Estimates, from a fitted model

For each compound: ML-estimated cell parameter c [Å]; ML-estimated melting point T_m [K]; ML-estimated isotropic shear modulus [GPa]; ML-estimated Debye temperature θ_D [K]
hexagonal LaAl2Ni3 (No. 191) = 3.70, 1600, 56, 400
tetragonal SrY2ZnO5 (No. 140) = 10.6, 2000, 71, 460
tetragonal NdTiAgO4 (No. 129) = 12.8, 1600, 52, 380
trigonal BiSb2O4F (No. 145) = 8.2, 960, 23.3, 240
rhombohedral Ba3TmCoReWO12 (No. 166) = 21.6, 1700, 51, 330
P4/nmm ScMgSbO = 12.8, 1800, 39.0, 340
rhombohedral Na2Hf3OF12 (No. 166) = 20.8, 1200, 34.8, 320
rhombohedral La2Al6Si4Pt (No. 166) = 38.1, 1500, 47.0, 390
tetragonal Pt2SmTe2 (No. 139) = 10.6, 1700, 29.7, 180
R-3c YbAu3C7 = 10.0, 1200, 27.3, 210
tetragonal Ba2FeAg2(SeO)2 (No. 139) = 19.8, 1500, 31.2, 210
I4/mmm HoO2Pd2 = 7.5, 1900, 49.1, 280
P42/m SnCOF2 = 7.7, 540, 9.7, 200
rhombohedral Rb6F4O (No. 167) = 12.5, 950, 12.0, 200
P63mc NaHoSn = 6.8, 1400, 33.1, 250
P-6 Mn3Ce2Cu9P6.9As0.1 = 3.61, 1400, 54, 330
rhombohedral EuAg4N2 (No. 166) = 15.0, 1100, 27.0, 200
tetragonal Pd5CdSi (No. 123) = 7.6, 1500, 56, 290
P-3m1 Sr3Ta2Zn0.9Cd0.1O9 = 7.4, 2000, 63, 360
P4/nmm CaCr2Si10 = 7.8, 1400, 95, 650
tetragonal SmScSCl (No. 129) = 13.9, 1700, 36.0, 310
hexagonal SrIrIn (No. 189) = 5.8, 1400, 32.5, 200
hexagonal MnSiPd (No. 189) = 3.85, 1300, 52, 340
rhombohedral Ca2As (No. 166) = 19.7, 1800, 31.8, 320